Output of a DFT surrogate for possibly hypothetical materials (not simulated directly).

With ML-r2SCAN with hybrid band edges, we obtain for amorphous Si0.8Ge0.2O2 on Ge (remark: a learned potential made the glass; this method failed a lab check) a conduction band offset of Si0.8Ge0.2O2 with respect to Ge of 3.6 eV.
Calculations on the MgSe1−xTex (x = 0.1875)/AlxGa1−xSb (x = 0.25) heterojunction, strained to Zn0.125Cd0.875Se (001) with ML-HSE06 + spin-orbit coupling (remark: this method failed a lab check) yield a conduction band offset of Al0.25Ga0.75Sb with respect to MgSe0.8125Te0.1875 of 0.0 eV.
With ML-HSE06 + spin-orbit coupling, we obtain for the ZnxCd1−xSe (x = 0.4375)/Cd0.0625Mg0.9375S0.6875Se0.3125 heterojunction, strained to InP (001) (remark: this method failed a lab check) a conduction band offset of Cd0.0625Mg0.9375S0.6875Se0.3125 with respect to Zn0.4375Cd0.5625Se of 1.0 eV.
Calculations on CuTiF6·4H2O (P21/c) with ML-HSE06 yield an ε_∞ of 2.2.
With ML-r2SCAN, we obtain for a neutral vacancy on the titanium sublattice in K2O7Pb2Ti2 (P-3) (Ti-rich limit) an E_f of 12.4 eV.
With ML-r2SCAN with HSE06 band edges, we obtain for a selenium-on-boron antisite in Ag2BGaSe4 (I-4) (remark: further charges may be stable) a transition level ε(0/-) measured from the VBM of 0.9 eV.
With ML-r2SCAN, we obtain for Br4GeRb2 (Pnma) an estimated bandgap energy of 3.5 eV.
With ML-r2SCAN, we obtain for LuScO2(O2) (Cm) a B_0 of 174 GPa.
Calculations on the Ni2B/InP(110) interface with ML-r2SCAN with HSE06 band edges (remark: this method failed a lab check) yield a Schottky barrier to the conduction band of 0.3 eV.
With ML-r2SCAN, we obtain for BSn3 (P-6m2) an α_V/3 at 300 K of 13 ×10⁻⁶ K⁻¹.
Calculations on the InxGa1−xAs (x = 0.6875)/InxGa1−xSb (x = 0.125) heterojunction, strained to In0.25Ga0.75Sb (001) with ML-HSE06 + spin-orbit coupling (remark: this method failed a lab check) yield a valence band offset of In0.6875Ga0.3125As with respect to In0.125Ga0.875Sb of -0.4 eV.
Calculations on the AlxGa1−xP (x = 0.6875)/GaAs1−xSbx (x = 0.375) heterojunction, strained to AlP (001) with ML-HSE06 + spin-orbit coupling (remark: this method failed a lab check) yield a valence band offset of Al0.6875Ga0.3125P with respect to GaAs0.625Sb0.375 of -1.7 eV.
With ML-r2SCAN, quasi-harmonic to first order, we obtain for MnN5P2Ti12 (Pmm2) an α_V/3 at 300 K (r2SCAN) of 7 ×10⁻⁶ K⁻¹.
Calculations on AsSbSe3 (Pnma) with ML-r2SCAN yield a rigidity modulus of 12 GPa.
With ML-r2SCAN+rVV10, we obtain for a-Si0.6Y0.27Al0.13O1.309N0.327 (remark: a learned potential made the glass) a Young's modulus (Y) of 111 GPa.
Calculations on Na27Rh5Si32 (P1) with ML-r2SCAN yield an optical dielectric constant calculated with r2SCAN of 11.
Calculations on the LaScO3/NaTaO3 heterojunction, strained to LaScO3 (001) with an ML model of a dielectric-dependent hybrid + spin-orbit coupling (remark: this method failed a lab check) yield a conduction band offset of NaTaO3 with respect to LaScO3 of -2.2 eV.
With ML-r2SCAN, we obtain for IrZn3 (Pmmn) a B_0 of 160 GPa.
With ML-r2SCAN, we obtain for Ba2PdMoTe4 (P-1) a B_0 of 35 GPa.
Calculations on Ir(001) in contact with YPO4(100) (zircon type) with ML-r2SCAN+rVV10 with HSE06 band edges yield a Schottky barrier to the conduction band of 4.3 eV.
Calculations on the Al2Bi3Ti5 (0001) surface (R-3m) with an ML model of the study of adsorption in HSE06 (starting from r2SCAN's structures) yield a H adsorption energy (HSE06) of -1.1 eV.
Calculations on amorphous SiO2/HfO2 with an oxide layer of 75% W and 25% Lu with ML-r2SCAN (remark: a learned potential made the glass; this method failed a lab check; the HfO2 is largely crystalline) yield a V_th shift of -0.12 V.
Calculations on Ba3Lu2Ga2O9 (P-3m1) with ML-HSE06 yield an ε_∞ of 3.7.
With ML-r2SCAN+rVV10, we obtain for Fe(110) on YPO4(100) (zircon structure) (remark: this method failed a lab check) an ideal work of separation (W_sep) of 1.0 J m-2.